Approximate values from a learned model for possibly hypothetical materials.

MoSSe monolayer (S side down) in contact with ZrC(100); ML-r2SCAN+rVV10; unrelaxed separation energy per unit area: 0.64 J/m2
ZrSe2 monolayer in contact with Ir(111); ML-r2SCAN+rVV10; unrelaxed separation energy per unit area: 1.40 J/m2
monolayer α-In2Se3 (octahedral In down) on VSe2; ML-r2SCAN+rVV10; unrelaxed separation energy per unit area: 0.25 J/m2
monolayer Bi2Te3 on WSi2(110); ML-r2SCAN+rVV10; unrelaxed separation energy per unit area: 1.29 J/m2
monolayer InSe on Sb(0001); ML-r2SCAN+rVV10; unrelaxed separation energy per unit area: 0.23 J/m2
BiOCl monolayer in contact with VN(100); ML-r2SCAN+rVV10; unrelaxed separation energy per unit area: 0.42 J/m2
Sb2Te3 monolayer in contact with Co(10-10); ML-r2SCAN+rVV10; unrelaxed separation energy per unit area: 2.26 J/m2
BiOBr monolayer in contact with 1T-TaSe2; ML-r2SCAN+rVV10; unrelaxed separation energy per unit area: 0.23 J/m2
h-BN monolayer in contact with VSe2; ML-r2SCAN+rVV10; unrelaxed separation energy per unit area: 0.28 J/m2
GaSe monolayer in contact with ZrN(100); ML-r2SCAN+rVV10; unrelaxed separation energy per unit area: 1.21 J/m2
monolayer GaS on Pd(110); ML-r2SCAN+rVV10; unrelaxed separation energy per unit area: 1.31 J/m2
monolayer BiOBr on Sn(100); ML-r2SCAN+rVV10; unrelaxed separation energy per unit area: 0.28 J/m2
Bi2Se3 monolayer in contact with Ta(100); ML-r2SCAN+rVV10; unrelaxed separation energy per unit area: 5.65 J/m2
monolayer SnS on Ru(0001); ML-r2SCAN+rVV10; unrelaxed separation energy per unit area: 2.34 J/m2
GeS monolayer in contact with 1T-TaSe2; ML-r2SCAN+rVV10; unrelaxed separation energy per unit area: 0.32 J/m2
WSSe monolayer (Se side down) in contact with NiAl(110); ML-r2SCAN+rVV10; unrelaxed separation energy per unit area: 0.45 J/m2
Bi2Te3 monolayer in contact with Mo(111); ML-r2SCAN+rVV10; unrelaxed separation energy per unit area: 2.90 J/m2
monolayer InSe on HfSiS; ML-r2SCAN+rVV10; unrelaxed separation energy per unit area: 0.30 J/m2
monolayer GeS on NbSe2; ML-r2SCAN+rVV10; unrelaxed separation energy per unit area: 0.34 J/m2
MoSe2 monolayer in contact with Cd(10-10); ML-r2SCAN+rVV10; unrelaxed separation energy per unit area: 0.43 J/m2
ZrNCl monolayer in contact with Ta2Se; ML-r2SCAN+rVV10; unrelaxed separation energy per unit area: 0.31 J/m2
WSSe monolayer (S side down) in contact with Cu(110); ML-r2SCAN+rVV10; unrelaxed separation energy per unit area: 1.00 J/m2
WSSe monolayer (Se side down) in contact with Tl(0001); ML-r2SCAN+rVV10; unrelaxed separation energy per unit area: 0.41 J/m2
MoSi2N4 monolayer in contact with Ir(111); ML-r2SCAN+rVV10; unrelaxed separation energy per unit area: 0.50 J/m2